# Predictions of a model fitted to DFT

ML-r2SCAN with hybrid band edges predicts that a-Ga0.8Ti0.2O1.16N0.29 on a GaN substrate (remark: a learned potential made the glass; this method failed a lab check) has a band offset CBM(Ga0.8Ti0.2O1.16N0.29) − CBM(GaN) of 0.68 eV.
ML-r2SCAN with hybrid band edges predicts that a-Al2Mg2O5 on a GaN substrate (remark: a learned potential made the glass; this method failed a lab check) has a band offset CBM(Al2Mg2O5) − CBM(GaN) of 1.80 eV.
ML-r2SCAN with hybrid band edges predicts that amorphous Nb0.6Zr0.4O2.3 on GaN (remark: a learned potential made the glass; this method failed a lab check) has a band offset CBM(Nb0.6Zr0.4O2.3) − CBM(GaN) of 0.90 eV.
ML-r2SCAN with hybrid band edges gives amorphous Al0.5Sc0.5O0.91N0.39 on monolayer MoS2 (remark: a learned potential made the glass; this method failed a lab check) a band offset CBM(Al0.5Sc0.5O0.91N0.39) − CBM(MoS2) of 2.29 eV.
ML-r2SCAN with hybrid band edges predicts that amorphous Mg0.8Sc0.2O1.1 on GaN (remark: a learned potential made the glass; this method failed a lab check) has a band offset CBM(Mg0.8Sc0.2O1.1) − CBM(GaN) of 1.15 eV.
ML-r2SCAN with hybrid band edges predicts that a-Zr0.7Sr0.3O1.24N0.31 on a 4H-SiC substrate (remark: a learned potential made the glass; this method failed a lab check) has a band offset CBM(Zr0.7Sr0.3O1.24N0.31) − CBM(4H-SiC) of 0.11 eV.
ML-r2SCAN with hybrid band edges predicts that a-NdO0.91N0.39 on a Si substrate (remark: a learned potential made the glass; this method failed a lab check; 4f levels left out) has a band offset CBM(Nd1O0.91N0.39) − CBM(Si) of 0.75 eV.
ML-r2SCAN with hybrid band edges gives a-Zn0.8Ga0.2O1.1 on a Ge substrate (remark: a learned potential made the glass; this method failed a lab check) a band offset CBM(Zn0.8Ga0.2O1.1) − CBM(Ge) of 0.15 eV.
ML-r2SCAN with hybrid band edges predicts that a-Ta0.8Tb0.2O2.3 on a GaN substrate (remark: a learned potential made the glass; this method failed a lab check; 4f levels left out) has a band offset CBM(Ta0.8Tb0.2O2.3) − CBM(GaN) of 1.44 eV.
ML-r2SCAN with hybrid band edges gives amorphous Si0.7Hf0.3O1.71N0.19 on InGaAs2 (remark: a learned potential made the glass; this method failed a lab check) a band offset CBM(Si0.7Hf0.3O1.71N0.19) − CBM(InGaAs2) of 3.91 eV.
ML-r2SCAN with hybrid band edges gives a-Sc0.5Si0.5O1.07N0.46 on a GaAs substrate (remark: a learned potential made the glass; this method failed a lab check) a band offset CBM(Sc0.5Si0.5O1.07N0.46) − CBM(GaAs) of 2.28 eV.
ML-r2SCAN with hybrid band edges gives a-Ti0.5La0.5O1.07N0.46 on an InP substrate (remark: a learned potential made the glass; this method failed a lab check) a band offset CBM(Ti0.5La0.5O1.07N0.46) − CBM(InP) of 1.71 eV.
ML-r2SCAN with hybrid band edges predicts that amorphous Sn0.8Sm0.2O1.9 on GaN (remark: a learned potential made the glass; this method failed a lab check; 4f levels left out) has a band offset CBM(Sn0.8Sm0.2O1.9) − CBM(GaN) of -0.80 eV.
ML-r2SCAN with hybrid band edges gives amorphous Ho1O0.91N0.39 on InGaSb2 (remark: a learned potential made the glass; this method failed a lab check; 4f levels left out) a band offset CBM(Ho1O0.91N0.39) − CBM(InGaSb2) of 2.07 eV.
ML-r2SCAN with hybrid band edges gives a-In2O3 on a SiGe substrate (remark: a learned potential made the glass; this method failed a lab check) a band offset CBM(In2O3) − CBM(SiGe) of -1.35 eV.
ML-r2SCAN with hybrid band edges gives a-Hf0.8Zn0.2O1.1N0.47 on a 4H-SiC substrate (remark: a learned potential made the glass; this method failed a lab check) a band offset CBM(Hf0.8Zn0.2O1.1N0.47) − CBM(4H-SiC) of 0.09 eV.
ML-r2SCAN with hybrid band edges predicts that a-Si0.6B0.4O1.8 on a single-layer WSe2 substrate (remark: a learned potential made the glass; this method failed a lab check) has a band offset CBM(Si0.6B0.4O1.8) − CBM(WSe2) of 2.67 eV.
ML-r2SCAN with hybrid band edges predicts that a-GeTe2 on a Si substrate (remark: a learned potential made the glass; this method failed a lab check) has a band offset CBM(GeTe2) − CBM(Si) of 0.81 eV.
ML-r2SCAN with hybrid band edges gives a-Zn0.6Hf0.4O1.4 on a Ge substrate (remark: a learned potential made the glass; this method failed a lab check) a band offset CBM(Zn0.6Hf0.4O1.4) − CBM(Ge) of 1.47 eV.
ML-r2SCAN with hybrid band edges gives amorphous Al0.7Ta0.3O1.8 on Ge (remark: a learned potential made the glass; this method failed a lab check) a band offset CBM(Al0.7Ta0.3O1.8) − CBM(Ge) of 2.44 eV.
ML-r2SCAN with hybrid band edges gives a-Ta0.7Y0.3O2.2 on a GaSb substrate (remark: a learned potential made the glass; this method failed a lab check) a band offset CBM(Ta0.7Y0.3O2.2) − CBM(GaSb) of 1.61 eV.
ML-r2SCAN with hybrid band edges predicts that a-Zn0.6Ta0.4O1.6 on an In2AsP substrate (remark: a learned potential made the glass; this method failed a lab check) has a band offset CBM(Zn0.6Ta0.4O1.6) − CBM(In2AsP) of 2.24 eV.
ML-r2SCAN with hybrid band edges predicts that a-La0.5Sm0.5O1.09N0.27 on a 4H-SiC substrate (remark: a learned potential made the glass; this method failed a lab check; 4f levels left out) has a band offset CBM(La0.5Sm0.5O1.09N0.27) − CBM(4H-SiC) of -0.26 eV.
ML-r2SCAN with hybrid band edges gives amorphous Al0.9Mg0.1O1.45 on monolayer MoS2 (remark: a learned potential made the glass; this method failed a lab check) a band offset CBM(Al0.9Mg0.1O1.45) − CBM(MoS2) of 2.38 eV.
ML-r2SCAN with hybrid band edges predicts that a-Si0.8Ta0.2O1.28N0.55 on an InP substrate (remark: a learned potential made the glass; this method failed a lab check) has a band offset CBM(Si0.8Ta0.2O1.28N0.55) − CBM(InP) of 2.72 eV.
ML-r2SCAN with hybrid band edges predicts that a-HfO1.45N0.36 on a GaP substrate (remark: a learned potential made the glass; this method failed a lab check) has a band offset CBM(Hf1O1.45N0.36) − CBM(GaP) of 1.07 eV.
ML-r2SCAN with hybrid band edges predicts that a-Hf0.8Al0.2O1.9 on a SiGe substrate (remark: a learned potential made the glass; this method failed a lab check) has a band offset CBM(Hf0.8Al0.2O1.9) − CBM(SiGe) of 2.11 eV.
ML-r2SCAN with hybrid band edges predicts that a-Lu2O3 on an AlGaAs2 substrate (remark: a learned potential made the glass; this method failed a lab check) has a band offset CBM(Lu2O3) − CBM(AlGaAs2) of 1.08 eV.
ML-r2SCAN with hybrid band edges gives a-AlGaO3 on a Si substrate (remark: a learned potential made the glass; this method failed a lab check) a band offset CBM(AlGaO3) − CBM(Si) of 0.25 eV.
ML-r2SCAN with hybrid band edges gives a-Ti0.9Al0.1O1.95 on a GaN substrate (remark: a learned potential made the glass; this method failed a lab check) a band offset CBM(Ti0.9Al0.1O1.95) − CBM(GaN) of 0.69 eV.
ML-r2SCAN with hybrid band edges predicts that amorphous La0.8Er0.2O1.29N0.14 on 4H-SiC (remark: a learned potential made the glass; this method failed a lab check; 4f levels left out) has a band offset CBM(La0.8Er0.2O1.29N0.14) − CBM(4H-SiC) of -0.02 eV.
ML-r2SCAN with hybrid band edges gives a-Sm2O3 on a Ge substrate (remark: a learned potential made the glass; this method failed a lab check; 4f levels left out) a band offset CBM(Sm2O3) − CBM(Ge) of 2.30 eV.